Estimated by a model fitted to DFT

| crystal | functional | remark | work per unit area to separate the interface into two free surfaces [J m⁻²] |
|---|---|---|---|
| MgO(100) with an AgTcO$_{4}$(112) overlayer | ML-estimated r2SCAN+rVV10 | - | 0.57 |
| R-3m LiPb(10-11) on Pm-3m NdZn(100) | ML-estimated r2SCAN+rVV10 | - | 2.09 |
| Zr$_{5}$Si$_{3}$(0001) with a Ta$_{4}$AlC$_{3}$(0001) overlayer | ML-estimated r2SCAN+rVV10 | - | 4.52 |
| CaF$_{2}$(110) with a SrTiO$_{3}$(110) overlayer | ML-estimated r2SCAN+rVV10 | - | 0.92 |
| Ni$_{3}$Ge(100) with an Y$_{2}$C$_{3}$(100) overlayer | ML-estimated r2SCAN+rVV10 | - | 3.66 |
| Ir(111) with a LiPd(0001) overlayer | ML-estimated r2SCAN+rVV10 | - | 4.21 |
| Pm-3m ScAl3(110) on R-3c Al2O3(0001) | ML-estimated r2SCAN+rVV10 | this method failed a lab check: work of separation | 1.84 |
| Pnma HfSi(110) on P63/mmc MoTe2(0001) | ML-estimated r2SCAN+rVV10 | this method failed a lab check: work of separation | 0.64 |
| Cd(10$\bar{1}$1) with a Ga(001) overlayer | ML-estimated r2SCAN+rVV10 | - | 1.21 |
| ZrN(100) with a Ni$_{2}$In$_{3}$(01$\bar{1}$1) overlayer | ML-estimated r2SCAN+rVV10 | - | 1.55 |
| Sb$_{2}$Te$_{2}$Se(0001) with a HfB$_{12}$(100) overlayer | ML-estimated r2SCAN+rVV10 | this method failed a lab check: work of separation | 0.53 |
| I4/mmm MoSi2(110) on R-3m RbTmS2(10-14) | ML-estimated r2SCAN+rVV10 | this method failed a lab check: work of separation | 1.12 |
| Sb$_{2}$Te(0001) with a LaMg$_{3}$(110) overlayer | ML-estimated r2SCAN+rVV10 | - | 1.09 |
| Y$_{2}$MoO$_{6}$(100) with an YB$_{12}$(100) overlayer | ML-estimated r2SCAN+rVV10 | this method failed a lab check: work of separation | 2.11 |
| TiIr$_{3}$(111) with a NdCd(111) overlayer | ML-estimated r2SCAN+rVV10 | - | 3.69 |
| Zn$_{3}$Mo$_{2}$O$_{9}$(001) with a BiFeO$_{3}$(11$\bar{2}$0) overlayer | ML-estimated r2SCAN+rVV10 | - | 0.96 |